Machine-learning estimates for known or invented materials

Compound & Symmetry & Method & Bulk modulus B [GPa] \\
\hline
rhombohedral Pd$_{7}$P$_{3}$ & #148 & ML-r2SCAN meta-GGA & 164 \\
Ga2Co3SiW12 & C2/m & ML-r2SCAN meta-GGA & 282 \\
orthorhombic Y$_{2}$Ni$_{3}$Cu$_{4}$ & #69 & ML-r2SCAN meta-GGA & 127 \\
orthorhombic AlPo$_{2}$I & #24 & ML-r2SCAN meta-GGA & 10.6 \\
tetragonal Gd$_{4}$Sb$_{3}$O & #122 & ML-r2SCAN meta-GGA & 67 \\
rhombohedral Sc$_{3}$Fe$_{2}$Cu$_{2}$Pd$_{2}$Rh$_{3}$ & #160 & ML-r2SCAN meta-GGA & 156 \\
Mn3Te2Cl4 & Pnnm & ML-r2SCAN+rVV10 & 34.9 \\
trigonal Hf$_{3}$Cu$_{2}$B$_{4}$ & #164 & ML-r2SCAN meta-GGA & 188 \\
tetragonal Sc$_{3}$Mg$_{2}$Ag & #123 & ML-r2SCAN meta-GGA & 60 \\
ZnAl2Se3S & P1 & ML-r2SCAN meta-GGA & 45.7 \\
V2NbB3O12 & I41/amd & ML-r2SCAN meta-GGA & 263 \\
orthorhombic WIr$_{2}$ & #63 & ML-r2SCAN meta-GGA & 367 \\